Estimates only: a machine-learned model predicted what each named method would give, and no value below is a calculation or measurement. Some random noise has been added.

Estimated binding energy (cost of moving the two defects far apart, all species neutral) for an empty S lattice site directly beside F on the S sublattice in bulk 2H-MoS2 (ML-predicted HSE06): about 0.3 eV.
We report the ML-predicted HSE06 binding energy (drop in energy from two distant neutral defects to one neutral pair) for the 1NN complex of an extra vanadium atom between lattice sites with Fe at an interstitial site in wurtzite AlN as 1.9 eV.
The ML-predicted HSE06 functional places the binding energy (energy released when two neutral defects form a neutral pair) for zinc-blende ZnS containing the Fe interstitial and a single F interstitial as nearest neighbours at about 3.4 eV.
If ML-predicted HSE06 is used for ZnO with the Ru_i defect sitting right next to Cu occupying one Zn site, the resulting neutral binding energy (referenced to the two isolated neutral defects, positive if pairing is favoured) is 3.4 eV.
Method: ML-predicted HSE06; property: pair dissociation energy (energy needed to split the neutral pair into isolated neutral defects); structure: one vanadium atom in an interstitial position next to Bi substituting for O in SiO2; value: 3.42 eV.
With exchange and correlation described by ML-predicted HSE06, the pair binding energy for a single As atom replacing W and an extra Mn atom between lattice sites in adjacent positions in the WS2 (P63/mmc) lattice (remark: all defects neutral) is 1.80 eV.
Within the ML-predicted HSE06 approximation, the defect-pair binding energy for the Cd_Ce substitutional defect as a nearest neighbour of an extra Na atom between lattice sites in CeO2 (remark: all defects neutral) takes the value 3.56 eV.
Using ML-predicted HSE06, we find that the neutral binding energy (referenced to the two isolated neutral defects, positive if pairing is favoured) for a complex of one Au atom in an interstitial position and interstitial Li at nearest-neighbour separation in GaSb is about 0.82 eV.
Within the ML-predicted HSE06 approximation, the binding energy for the Se_O substitutional defect immediately neighbouring one Pt atom in an interstitial position in bixbyite In2O3 (remark: all defects neutral) takes the value 0.9 eV.
